Surrogate-model predictions for materials that may not exist (not calculations)

- film of Sn(100) on LaScO3(100): ML-r2SCAN+rVV10 with HSE06 band edges (remark: this method failed a lab check) Schottky barrier Φn 2.23 eV
- film of HfGe2(021) on tetragonal GeO2(100): ML-r2SCAN+rVV10 with HSE06 band edges (remark: this method failed a lab check) Schottky barrier Φn -0.01 eV
- Fm-3m NbN(100) on Im-3 CoSb3(110): ML-r2SCAN+rVV10 with HSE06 band edges (remark: this method failed a lab check) Schottky barrier Φn 0.74 eV
- Fm-3m Cu(100) on I-42d AgGaS2(110), fit 3: ML-r2SCAN+rVV10 with HSE06 band edges (remark: this method failed a lab check) Schottky barrier Φn 0.74 eV
- film of body-centered cubic W(110) on trigonal La2O3(01-11): ML-r2SCAN+rVV10 with HSE06 band edges (remark: this method failed a lab check) Schottky barrier Φn 1.67 eV
- film of Al(110) on Sr2ZnN2(001): ML-r2SCAN+rVV10 with HSE06 band edges (remark: this method failed a lab check) Schottky barrier Φn 0.34 eV
- P63/mmc VP(10-10) on Cm AlGa3N4(010) [wurtzite (11-20)]: ML-r2SCAN+rVV10 with HSE06 band edges (remark: this method failed a lab check) Schottky barrier Φn 1.24 eV
- film of TbAs(100) on SrIn2O4(001): ML-r2SCAN+rVV10 with HSE06 band edges (remark: this method failed a lab check; 4f levels left out) Schottky barrier Φn 0.22 eV